Values estimated by a neural network for real and hypothetical materials (not first-principles results).

[ML-r2SCAN with HSE06's shift] a-Si21.1Ca9.7B6.8Y4.6O35.2N22.5 (remark: a learned potential made the glass; this method failed a lab check): estimated Tauc optical gap = 4.9 eV
[ML-DFT-r2SCAN] V2W5Mo (Pbam): K0 = 287 GPa
[ML-DFT-r2SCAN] CdHSF (P63mc): static dielectric constant = 9
[ML-r2SCAN+rVV10] a-Si36.1Ca3.6O29.6N30.8 (remark: a learned potential made the glass): mass density = 2.8 g/cm3
[ML-DFT-r2SCAN] film of Ti2Pd3 on AlGaN2(000-1): areal energy density of the interface = 0.6 J/m2
[ML-r2SCAN with HSE06's shift] amorphous antimony-tellurium-selenium (46 at.% Sb, 27 at.% Te and 27 at.% Se) (remark: a learned potential made the glass; this method failed a lab check): estimated Tauc optical gap = 0.8 eV
[ML-r2SCAN+U and HSE06] ThV2Bi2PbO11 (I-4m2): static dielectric constant = 49
[ML-DFT-r2SCAN] CaGe(BO3)2 (R-3): static dielectric constant = 9
[ML-r2SCAN with HSE06 band edges] CaZnGe2O6 (C2/c), aluminum substitutional on germanium (remark: further charges may be stable): (0/−) acceptor level above the valence band = 1.2 eV
[ML-r2SCAN+rVV10] a-Sn23Ta5Al5.3O66.6 (remark: a learned potential made the glass): formation energy per atom (E_form) = -2.1 eV per atom
[ML-DFT-r2SCAN] Pt3BiSb2 (Cmcm): estimated VBM–CBM gap = 0.0 eV
[ML-r2SCAN+rVV10] amorphous antimony-selenium-sulfur (34 at.% Sb, 14 at.% Se and 52 at.% S) (remark: a learned potential made the glass): Young's modulus (Y) = 20 GPa